| Crystal | Symmetry | Method | Magnetic polarization J [T] |
|---|---|---|---|
| Ni5Zn3Ge2 | Cmcm | ML-r²SCAN | 0.019 |
| Mn2CrGe2 | Cmmm | ML-r²SCAN | 0.007 |
| MnAg₅ | Cmmm | ML-r²SCAN | 0.054 |
| In2NiO4 | P21/m | ML-r²SCAN | 0.000 |
| Fe2SnO2F6 | P21/c | ML-r2SCAN+rVV10 | 0.002 |
| CuZnNiO₃ | P2₁/m | ML-r2SCAN+U | 0.001 |
| MnTi(PO₄)₂ | P2₁/m | ML-r2SCAN+U | 0.003 |
| Ti₈Nb₇Al₁₇Cu₃Pd | Fm3̄m | ML-r²SCAN | 0.022 |